Formula  Symmetry  Case  Theory  Remark  Result
orthorhombic Pd5AgAl3La4  Amm2, No. 38  -  ML-DFT (r2SCAN)  -  energy of formation -0.8 eV/atom
orthorhombic Y2NHCl2  Ibam, No. 72  hydrogen antisite on the chlorine site  an ML model of the study of a defect (r2SCAN, against HSE06's band edges)  further charges may be stable  defect's formation energy in mid-gap, under the growth that favours it 0.9 eV